Throughout this document, values are a machine-learned model's estimates of what the named functional would produce, not calculations or measurements. Some random noise has been added.

The table lists the ML-r2SCAN segregation energy per dopant atom for the Pt interstitial at the plane of contact between a-Ga₀.₉Al₀.₁O₁.₅ and Si(001) (remark: an idealized interface; a learned potential made the glass) as -0.5 eV.
The ML-r2SCAN result for the interface segregation energy (referenced to the dopant inside the semiconductor, negative if the best interface site attracts it) of the Ti interstitial at the Hf/Si(001) interface (remark: an idealized interface) is -1.2 eV.
Within the ML-r2SCAN approximation, the energy of segregation (dopant at the optimal interface site minus dopant in the semiconductor) for substitutional B on the Si site at an interface site in the NbNi₃/Si(111) stack (remark: an idealized interface) takes the value -0.4 eV.
Within ML-r2SCAN, the segregation energy (negative when the best interface site is more stable than a site inside the semiconductor) for interstitial S at the interface that Ge(001) forms with a-PrYO₃ (remark: an idealized interface; a learned potential made the glass) comes to -2.99 eV.
In ML-r2SCAN, the segregation energy (dopant energy at the best interface site minus that inside the semiconductor) associated with a substitutional C atom at the buried interface of ScPd₃ (relaxed from COD 1523568)-covered Si(001) (remark: an idealized interface) is -0.13 eV.
